Machine-learning estimates, not calculations

| compound | space group | case | theory | remark | result |
|---|---|---|---|---|---|
| HfZrO4 | Pc | Sr_Hf-Mn_i pair, an ordered alloy | ML-HSE06 | - | binding energy with the Fermi level at the conduction band's bottom -0.16 eV |
| monoclinic HfO2 | P21/c | first-neighbour pair formed by C substituting for Hf and a single Cu interstitial | estimated HSE06 | shallow levels aren't counted | +1/-1 level below the conduction band minimum 2.03 eV |
| fcc Cu | - | vacancy-assisted Li on Cu sites (with V_Cu) | ML-estimated r2SCAN | - | kinetic barrier to long-range diffusion 0.69 eV |
| rutile TiO2 | - | Hf_Ti substitutional defect adjacent to the Ti vacancy | surrogate HSE06 | - | binding energy of the complex formed via Hf_Ti(0) + v_Ti(-4) → Hf_Ti–v_Ti(-4) -0.04 eV |
| fluorite CaF2 | - | La_Ca-C_i complex | surrogate HSE06 | - | binding energy (positive if they attract) (between neutral defects) 3.78 eV |
| 3C-SiC | - | B_Si substitution next to substitutional beryllium on the silicon sublattice | ML-estimated HSE06 | shallow levels aren't counted | transition level above valence band (-1/-2) 1.18 eV |
| w-AlN | - | first-neighbour pair formed by Mo at a site normally held by Al and the Si_Al substitutional defect | ML-predicted HSE06 | - | binding energy of the complex formed via Mo_Al(-1) + Si_Al(-1) → Mo_Al–Si_Al(-2) 1.25 eV |
| crystalline InGaZnO4, with Ga and Zn ordered in rows | - | complex of Ag substituting for In and Na on the In site | ML-estimated HSE06 | - | energy gain upon Ag_In(0) + Na_In(-1) → Ag_In–Na_In(-1) 0.63 eV |
| ZnO | - | As_int [+1], wurtzite | surrogate r2SCAN | - | migration barrier 0.79 eV |
| β-Ga2O3 | C2/m | complex of a Fe_Ga substitution and interstitial F | ML-estimated HSE06 | - | fixed-charge binding energy for Fe_Ga(0) + F_i(0) → Fe_Ga–F_i(0) 0.28 eV |
| molybdenite (molybdenum disulfide) | P6$_{3}$/mmc | complex formed by a substitutional oxygen impurity at the sulfur site and interstitial vanadium | estimated HSE06 hybrid DFT | - | pair binding energy ($\mathrm{O_{S}}^{×}$ + $\mathrm{vanadium_{i}}^{••}$ -> ($\mathrm{O_{S}}$-$\mathrm{vanadium_{i}}$)$^{••}$, positive means attraction) 0.16 eV |
| zinc-blende AlAs | - | nearest-neighbor pair of gallium replacing an arsenic atom and fluorine in place of one arsenic atom | estimated HSE06 | - | pair binding energy for a Fermi level at the valence band's top 0.21 eV |